Approximate values from a learned model (not calculations)

ML-r2SCAN+rVV10 predicts that the (20-1) surface of InGa3(NO2)4(NO3)16 in C2 has a surface energy of 0.2 J m-2.
ML-DFT (r2SCAN) gives the (0001) surface of NdCuIn in P-62m a surface energy of 1.3 J m-2.
ML-DFT (r2SCAN) predicts that the (001) surface of NaAg7Rh8S16 in Cm has a surface energy of 0.7 J m-2.
ML-r2SCAN+rVV10 predicts that the (10-1) surface of (HBr)(Br2) in P21/c has a surface energy of 0.1 J m-2.